# Neural-network predictions for materials that may not exist (not first-principles results)

Calculations on CuPd(110) deposited on rock salt-type MgO(001) with ML-r²SCAN+rVV10 with HSE06 band edges yield an electron injection barrier of 3.85 eV.

With ML-r²SCAN+rVV10 with HSE06 band edges, we obtain for V(110) deposited on sinoite-type Si2N2O(010) an electron injection barrier of 3.57 eV.

Calculations on Cd(0001) deposited on ZrO2(100) (polar orthorhombic hafnia type) with ML-r²SCAN+rVV10 with HSE06 band edges yield an electron injection barrier of 0.99 eV.

Calculations on Fe(110) deposited on spinel-type ZnAl2O4(001) with ML-r²SCAN+rVV10 with HSE06 band edges yield an electron injection barrier of 2.38 eV.